# Values estimated by a neural network for known or invented materials (not calculations)

According to ML-r2SCAN+rVV10, CuMg2AlSe4 [I-4] has a mh* of 2.20 m0.

At the ML-DFT (r2SCAN) level, BP [P-6m2] shows a bulk elastic modulus of 167 GPa.

According to ML-DFT (PBEsol), SrCaPa3RuSi4 [P4/nmm] has a predicted bandgap energy of 0.00 eV.

At the ML-DFT (r2SCAN) level, CaMnHf2Se6 [C2/m] shows a shear modulus of elasticity of 23.7 GPa.

At the ML-r2SCAN+rVV10 with HSE06 band edges level, tetragonal Hf3Te2(001) on a tetragonal tellurium dioxide (101) substrate (remark: this method failed a lab check) shows an n-type barrier height of 1.48 eV.

According to ML-DFT (r2SCAN), Zr2SeO6 [C222_1] has a shear modulus of elasticity of 62 GPa.

At the ML-hybrid DFT (HSE06) level, an I_{Se} center in SiSe2 [P2_1/c] (remark: further charges may be stable) shows a (-1/0) acceptor level above the valence band of 2.22 eV.

At the ML-r2SCAN+rVV10 level, Sb(0001) on Ti5Si3(10−10) (Mn5Si3 structure) (remark: this method failed a lab check) shows a work of separation of 1.42 J m-2.